Properties predicted by machine learning for possibly hypothetical materials (not first-principles results)

R-3c GaF3(0001) covered by R-3m Bi4Se3(0001)
functional: ML-r2SCAN+rVV10 with HSE06 band edges
remark: this method failed a lab check
n-type barrier height: 0.8 eV

P63/mmc Hf(0001) deposited on P63/mmc GaS(0001)
functional: ML-r2SCAN+rVV10
remark: this method failed a lab check
separation work: 2.1 J m-2

SrCuZr (space group #189)
functional: ML-r2SCAN+rVV10
shear modulus of elasticity: 20 GPa

Ti5Nb5Mo2 (space group #21)
functional: ML-r2SCAN
plasma energy: 4.1 eV

amorphous SiO2/HfO2 interface modified by an oxide layer of 75 at.% La and 25 at.% Ti on a cation basis
functional: ML-r2SCAN
remark: a learned potential made the glass; this method failed a lab check; the HfO2 is largely crystalline
gate threshold voltage shift: -0.50 V

Rb2MgP2S6 (space group #58)
functional: ML-r2SCAN and r2SCAN+rVV10
static εr: 7

SiPtO4 (space group #13), Si vacancy diffusion, ion charge: 2, path: the easiest
functional: ML-r2SCAN+U on a learned potential's paths
migration energy: 3.0 eV

Pd4Cu5As (space group #12)
functional: ML-r2SCAN
shear modulus of elasticity: 41 GPa

Ra2Ca2O(O2)3 (space group #129)
functional: ML-r2SCAN+rVV10
shear modulus of elasticity: 49 GPa

MoO2(HAsO4)·H2O (space group #11)
functional: ML-HSE06
predicted Eg: 4.6 eV

amorphous Hf73Zr20Ta7 oxide
functional: ML-r2SCAN+rVV10
remark: a learned potential made the glass
mass density: 8.6 g/cm3

BaYCuTe3 (space group #63), H_{i}
functional: ML-r2SCAN+rVV10 with HSE06 band edges
remark: further charges may be stable
donor level (+/0) above Ev: 0.6 eV